Calculated results with some random noise added

approximate HSE06 predicts that the N_O substitutional defect in the first coordination shell of a single C atom replacing O in monoclinic HfO2 [P21/c] (remark: a level of C_O–N_O may be missing) has a complex binding energy with E_F at the conduction band's bottom of -0.68 eV.